Machine-learning estimates for real and hypothetical materials (not first-principles results)

crystal	space group	functional	result
FeAsSb	Pmn21, orthorhombic	ML-r2SCAN shifted to the HSE06 gap	estimated onset above band gap 0.366 eV
Ca4Cu3Au	Pmm2, orthorhombic	ML-DFT-r2SCAN	bulk over shear modulus 2.09
Co2TaP	Fm-3m, cubic	ML-DFT-r2SCAN	volume 12.1 Å³ per atom
Sr2ScGaO5	Ima2, orthorhombic	ML-DFT-HSE06	electronic polarisability 13.8 Å³ per formula unit
CeTa3O9	C2/m, monoclinic	ML-r2SCAN+U shifted to the HSE06 gap	estimated onset above band gap 0.666 eV
Y9Sc9Ti2Ge6Ir6Rh3	Amm2, orthorhombic	ML-DFT-r2SCAN	interband ε2 (1 eV) 31.3
ScIn5S4	P-3, trigonal	ML-r2SCAN+rVV10	reflectance (550 nm) 45.0 %
Pnma SrSnO3 (010) on a Fdd2 Ba3P4 (110) substrate	-	ML-r2SCAN+rVV10 with HSE06 band edges	conduction offset (film less substrate) -0.57 eV